crystal  theory  remark  Young's modulus [GPa]
Fe79Nb5B16 metallic glass (at.%)  ML-r²SCAN  a learned potential made the glass; the modulus is about 15% above a fully relaxed glass's  163